Estimates, from a fitted model

Columns: ML-estimated second-order elastic constant C12 [gigapascals]; ML-estimated melting point [K]
rubidium strontium fluoride is 21 1373
Mg0.9Mn0.1O2H2 is 45 939
PdBe₂ is 100 1672
Co(NaO)2 is 41 1251
Fe₀.₇₄Rh₀.₂₆ is 140 1623
Fe0.9025Co0.0475O is 120 1575
Gd₂Ga₄B₂Sb is 52 1386
ordered Cs₀.₅Rb₀.₅I [Fm3̄m] is 4.7 860
ZnSb₂ is 30 810
SrICl is 18 975
ErAsO4 is 47 1948
OAs is 14 645
cesium magnesium fluoride is 27 1124
Fe0.99Mg0.01PS3 is 35 1055
BaCuSO is 50 1336
Nb₀.₈Mo₀.₂ is 140 2424
CrCoRh is 160 1621
RbLiWO₄ is 18 1042
AlCu₂Mg [Fm3̄m] is 77 1166
Yb₂Ta₂O₇ is 90 2182
MgTe₂Mo₅ is 110 1832
Tl₂MoO₆ is 100 1212
SrPt is 47 1750
V₀.₆₇Cr₀.₃₃ is 150 2087